Machine-learning estimates, not calculations

crystal & functional & remark & work of separation [J/m²] \\
\hline
tetragonal MoO$_{2}$(100)/AgYTe$_{2}$(101) interface & ML-estimated r2SCAN+rVV10 & this method failed a lab check: work of separation & 1.1 \\
Fd-3m ZnAl2S4(110) on Cmc21 Sr2Nb2O7(010) & ML-estimated r2SCAN+rVV10 & - & 0.7 \\
Fd-3m Bi2Ru2O7(100) on Fd-3m Lu2Ti2O7(100) & ML-estimated r2SCAN+rVV10 & this method failed a lab check: work of separation & 1.6 \\
Hf(0001)/B-terminated MgB$_{2}$(0001) interface & ML-estimated r2SCAN+rVV10 & this method has passed no lab check, and failed one on pairs that react & 7.7 \\
TaAs$_{2}$(10$\bar{1}$)/Ta$_{3}$B$_{2}$(110) interface & ML-estimated r2SCAN+rVV10 & - & 3.9 \\
P63/mmc Cd(0001) on Pm-3m TiTc(110) & ML-estimated r2SCAN+rVV10 & - & 2.4 \\
TiRu(100)/Ag$_{2}$SeO$_{4}$(001) interface & ML-estimated r2SCAN+rVV10 & this method failed a lab check: work of separation & 5.2 \\
ZrW$_{2}$(100)/Al(110) interface & ML-estimated r2SCAN+rVV10 & - & 4.4 \\